Surrogate-model predictions

crystal	space group	system	theory	remark	trap depth E$_{c}$ − E$_{t}$ (+1/0) [eV]
beta-Ga2O3	C2/m	Nb on Ga's site next to Se on O's site	surrogate HSE06	shallow levels aren't counted	0.74